Neural-network predictions for known or invented materials (not first-principles results).

Crystal & Space group & System & Method & Remark & Result \\
\hline
Pt13Ge2 & P-1 & - & ML-DFT (r2SCAN) & - & bulk modulus 232 GPa \\
glassy (SiO2)0.678(La2O3)0.17(TiO2)0.152 & - & - & ML-DFT (r2SCAN) & a learned potential made the glass & static dielectric constant 11 \\
monoclinic BaGa2Ge2O8 & #14 & chlorine on the oxygen site & ML-hybrid DFT (HSE06) & further charges may be stable & transition level above valence band (0/-1) 4.0 eV \\
monolayer InSe on PdTe2 & - & - & ML-r2SCAN+rVV10 with HSE06 band edges & this method failed a lab check & electron barrier 0.7 eV \\
monoclinic Ag6MgV2 & #12 & - & ML-DFT (r2SCAN) & - & plasma frequency 3.3 eV \\
hexagonal NiSb(10-10) deposited on cubic CdTe(100) & - & - & ML-r2SCAN+rVV10 & this method failed a lab check & work of separation 0.7 J/m² \\
Li4Mn4Al7In & P63mc & - & ML-DFT (r2SCAN) & - & predicted band gap 0.0 eV \\
Na in Ag at 650 K & - & - & ML-DFT (r2SCAN) & - & free energy of segregation to grain boundaries -0.2 eV \\